| formula | symmetry | theory | result |
|---|---|---|---|
| Ba3Sr4CdP4O2 | I4/mmm | ML-r²SCAN shifted to the HSE06 gap | refractive index at 589 nm 2.98 |
| rhombohedral AuSc3Ca2 | #166 | ML-DFT (r2SCAN) | cohesive energy 3.52 eV/atom |